Properties predicted by machine learning for materials that may not exist.

ML-r2SCAN+rVV10 predicts that P41212 Ti5Si4(101) on F-43m InAs(110) (remark: this method failed a lab check) has a work of separation W_sep of 1.88 J m-2.
ML-DFT-r2SCAN gives the (2 1 0) facet of W3Re (space group Pm-3n, No. 223) an E_vac − EF of 4.65 eV.
ML-DFT-r2SCAN gives a neutral v_Si center in BaSi6Ge6H23 (space group P-1, No. 2) (μ_Si at the Si-rich limit) a defect formation enthalpy ΔHf of 0.06 eV.
ML-r2SCAN+rVV10 gives antimony trisulfide (space group P-1, No. 2) (remark: without LO-TO splitting) a highest-frequency Γ mode without LO–TO splitting of 346 cm⁻¹.
ML-DFT-HSE06 gives ScIrO4 (space group P4/nmm, No. 129) an estimated bandgap of 0.64 eV.
ML-DFT-r2SCAN gives the (0 1 0) facet of Li2CuAuSe2 (space group P-1, No. 2) an E_vac − E_VBM of 4.75 eV.
ML-DFT-r2SCAN gives the (110) surface of Ag4SiSe4 (space group P42/n) (from the bulk band edges) an E_vac − E_VBM of 5.13 eV.
an ML model of a learned potential predicts that amorphous As40S52Se8 has a density of 3.16 g/cc.
ML-DFT-r2SCAN predicts that the (0 0 1) facet of Sb2PdO4 (space group P4/ncc, No. 130) has an E_vac − E_VBM of 4.62 eV.
ML-DFT-PBEsol predicts that CaCoC (space group P21/c, No. 14) has an estimated bandgap of 0.00 eV.
ML-DFT-r2SCAN predicts that lead in platinum at 550 K has a free energy of grain boundary segregation of -0.59 eV.
ML-r2SCAN+rVV10 gives thulium(III) sulfide (space group Pnma, No. 62) (at 300 kelvin) a κL (isotopically pure) of 3.3 W/mK.
ML-r2SCAN with hybrid band edges predicts that a Si0.9Sc0.1O1.95/4H-SiC stack (remark: a learned potential made the glass; this method failed a lab check) has a conduction band discontinuity ΔEc (positive if higher in Si0.9Sc0.1O1.95) of 2.94 eV.
ML-DFT-HSE06 gives AgSn6Sb6Se18 (space group P-42m, No. 111) an estimated bandgap of 0.00 eV.
ML-r2SCAN+rVV10 gives amorphous Si23Se53S24 (remark: a learned potential made the glass) a density of 3.07 g/cc.
ML-r2SCAN+rVV10 with HSE06 band edges gives the hexagonal cadmium sulfide (10-10)/ScAl3N4(010) [wurtzite (11-20)] interface a valence band discontinuity ΔEv (positive if higher in CdS) of 0.46 eV.